Estimates for ideal, clean interfaces

With estimated r²SCAN+rVV10, we obtain for the IrSi (011) (Pnma)/Nb5Te4 (100) (I4/m) interface a separation work of 1.33 J/m2.
Calculations on the LaRu2 (100) (Fd-3m)/Co2FeAl (100) (Fm-3m) interface with estimated r²SCAN+rVV10 yield a separation work of 4.04 J/m2.
Calculations on the Pt (110) (Fm-3m)/CsPbCl3 (100) (Pm-3m) interface with estimated r²SCAN+rVV10 (remark: this method failed a lab check: work of separation) yield a separation work of 1.2 J/m2.
With estimated r²SCAN+rVV10, we obtain for the TiAl (101)–KBr (001) interface (remark: this method failed a lab check: a work of adhesion's change between two substrates) an ideal work of separation (W_sep) of 0.49 J/m2.
With estimated r²SCAN+rVV10, we obtain for the PrMg (110) (Pm-3m)/MgPd (111) (Pm-3m) interface a separation work of 2.45 J/m2.
Calculations on the Cs2SnCl6 (100) (Fm-3m)/SrCl2 (110) (Fm-3m) interface with estimated r²SCAN+rVV10 yield a separation work of 0.19 J/m2.
With estimated r²SCAN+rVV10, we obtain for the Sr2ZnN2 (001) (I4/mmm)/CaP (10-10) (P-62m) interface a separation work of 0.84 J/m2.
With estimated r²SCAN+rVV10, we obtain for the Na (111) (Im-3m)/BaZnO2 (10-10) (P3121) interface (remark: this method failed a lab check: work of separation) a separation work of 1.17 J/m2.